# A fitted model's guesses for real and hypothetical materials (not simulated directly)

ML-r2SCAN meta-GGA predicts that AgPd₈Al₂ in C2/m has an imaginary permittivity ε″ at 633 nm of 18.4.
ML-r2SCAN meta-GGA predicts that La₉Al₈Ga₃Cu₁₀ in P2₁/c has an imaginary permittivity ε″ at 633 nm of 23.0.
ML-r2SCAN meta-GGA gives Ca₂Ga₃Sn₂Pt₂Au₃ in P1 an imaginary permittivity ε″ at 633 nm of 19.2.
ML-r2SCAN meta-GGA gives Pa₄RhGa₁₂ in Im-3m an imaginary permittivity ε″ at 633 nm of 29.4.